Estimates, from a fitted model

For each compound: ML-estimated linear thermal expansion coefficient [×10⁻⁶ K⁻¹]; ML-estimated formation enthalpy per atom [eV/atom]
Ta3As5 7.5, -0.54
Al2Si2O7 3.8, -3.3
As0.3P0.7 9.3, -0.03
TiTeO4 10.4, -2.2
beryllium selenate 17.0, -1.5
Zn0.1Fe1.9N0.721C0.159 14.6, -0.06
KTi3GaO8 (space group P-1) 8.7, -3.0
W0.79V0.21 5.4, -0.06
Y0.5Pr0.5 11.2, -0.07
Na0.99Fe0.53Ni0.47O2 11.0, -1.7
CrNiTeCo 13.5, -0.16
CeTa10Mo2 (space group I4/mmm) 6.2, -0.07
Nb8.35Fe4.65 8.3, -0.06
MnTeCl 18.5, -0.9
B2Mo(PbS2)6 17.6, -0.53
CuCr2O3.98Te0.02 8.2, -2.0